Output of a DFT surrogate for materials that may not exist:

formula & space group & method & hole effective mass [m0] \\
\hline
tetragonal Cs4PoSe & P4/mmm & ML-r2SCAN+rVV10 & 3.4 \\
orthorhombic La2Ta2O7Br2 & Immm & ML-DFT (r2SCAN) & 1.70 \\
triclinic C12H15ClN2O2S & P-1 & ML-r2SCAN+rVV10 & 10.3 \\
LiSmW2O8 & I-4 & ML-DFT (r2SCAN) & 3.6 \\
monoclinic CaCo(SbO4)F & C2/c & ML-r2SCAN+U & 11.4 \\
orthorhombic C7H7NO4 & Pna21 & ML-r2SCAN+rVV10 & 8.8 \\
trigonal MgZrCl6 & P-31c & ML-r2SCAN+rVV10 & 4.3 \\
monoclinic KSbP2O6 & P21 & ML-DFT (r2SCAN) & 3.4 \\